These calculated values have been blurred a little, so none is exact

{"formula": "monoclinic HfO2", "sg": "P21/c", "case": "N_i interstitial", "xc": "approximate HSE06", "remark": "N_i(-3) can rearrange into a lower defect; the host may rearrange around N_i(-3); N_i can rearrange into a lower defect", "energy of the -1/-3 transition above the valence band top [eV]": 4.3}
{"formula": "wurtzite GaN", "sg": "P63mc", "case": "Be_Ga-Li_Ga pair", "xc": "approximate HSE06", "remark": "the host may rearrange around Be_Ga–Li_Ga(0)", "0/-2 thermodynamic level (from VBM) [eV]": 1.44}